Estimates for ideal, clean interfaces

We ran surrogate r2SCAN+rVV10 on IrF3(0001) on a SiO2(101) [I-42d] substrate and found that its work of separation (WoS) is 1.3 J/m2. We ran surrogate r2SCAN+rVV10 on P63/mmc Re(10-10) on I4/mcm Ta2B(001) and found that its work of separation (WoS) is 5.79 J/m2. When I-42d SiO2(101) on R-3c InF3(0001) is calculated with surrogate r2SCAN+rVV10, the work of separation (WoS) is 1.89 J/m2. When P-6m2 MoP(0001) on Fm-3m CaF2(111) is calculated with surrogate r2SCAN+rVV10 (remark: this method failed a lab check: work of separation), the work of separation (WoS) is 0.85 J/m2.